Output of a DFT surrogate for possibly hypothetical materials (not simulated directly)

ML-DFT-HSE06 run on C14H14O3 in P-1 finished: predicted band gap = 3.82 eV
ML-DFT-HSE06 run on C5H6MnN2O6 in P21/c finished: predicted band gap = 3.48 eV
ML-DFT-HSE06 run on Tm4Cu6Si3Pb5S20 in Pmn21 (remark: 4f levels left out) finished: predicted band gap = 2.39 eV
ML-DFT-HSE06 run on Bi4Te5 in I4/m finished: predicted band gap = 0.00 eV
ML-DFT-HSE06 run on Rb3YNp2S6 in C2/m finished: predicted band gap = 1.52 eV
ML-DFT-HSE06 run on ThNa2Br5Cl in I4mm finished: predicted band gap = 5.05 eV
ML-DFT-HSE06 run on Be2NiSrO4 in P-62c finished: predicted band gap = 3.91 eV
ML-DFT-HSE06 run on K2GaSI5 in P-1 finished: predicted band gap = 2.79 eV
ML-DFT-HSE06 run on Au3Y4Ge in Amm2 finished: predicted band gap = 0.00 eV
ML-GW (G0W0 from r2SCAN) run on La2O2Po in I4/mmm finished: predicted band gap = 2.87 eV
ML-DFT-HSE06 run on Rh10Pd15Fe3Al2O20 in P-1 finished: predicted band gap = 0.00 eV
ML-DFT-HSE06 run on LiPb3SiS4Br3 in P3m1 finished: predicted band gap = 2.81 eV
ML-DFT-HSE06 run on BaSrLaBiO6 in P-1 finished: predicted band gap = 3.58 eV
ML-DFT-HSE06 run on Na3Li21H8Se2S14 in P4 finished: predicted band gap = 3.68 eV
ML-DFT-HSE06 run on Be2HgSe3 in Cc finished: predicted band gap = 2.54 eV
ML-DFT-HSE06 run on Ru3Sr6O14 in P3 finished: predicted band gap = 1.47 eV
ML-DFT-HSE06 run on Ru8Zn2Fe6S27 in I-4m2 finished: predicted band gap = 0.97 eV
ML-DFT-HSE06 run on Bi2Sr5S2Se6 in P-3m1 finished: predicted band gap = 1.52 eV
ML-G0W0 with spin-orbit coupling run on Sr4NaSb2As in I4/m finished: predicted band gap = 1.71 eV
ML-DFT-HSE06 run on Zn4MgNa2 in P21/c finished: predicted band gap = 0.00 eV
ML-DFT-HSE06 run on MnCl2 (manganous chloride) in Fd-3m finished: predicted band gap = 4.95 eV
ML-DFT-HSE06 run on Sr3W2O18P4 in Cmcm finished: predicted band gap = 2.43 eV
ML-DFT-HSE06 run on NpNaF6 in Imm2 finished: predicted band gap = 3.49 eV
ML-DFT-HSE06 run on PtSn2Ga2VSr2 in Cm finished: predicted band gap = 0.00 eV
ML-DFT-HSE06 run on BiPtTi in R-3m finished: predicted band gap = 0.00 eV
ML-DFT-HSE06 run on Cs5AuO5C in Pmm2 finished: predicted band gap = 2.26 eV
ML-DFT-HSE06 run on C24H30N2O6 in P1 finished: predicted band gap = 4.42 eV
ML-DFT-HSE06 run on Pb2Be9Ba3O16 in I41/a finished: predicted band gap = 3.40 eV
ML-DFT-HSE06 run on Th9Co3Si6Ni12Sn12Ru4 in P-43m finished: predicted band gap = 0.00 eV
ML-DFT-HSE06 run on K8Al4SiSn2O16 in I-4 finished: predicted band gap = 4.81 eV
ML-DFT-HSE06 run on Y2Hf13Nb2N19 in Immm finished: predicted band gap = 0.00 eV
ML-DD-RSH-CAM with spin-orbit coupling run on GaGeSe in R-3m finished: predicted band gap = 1.15 eV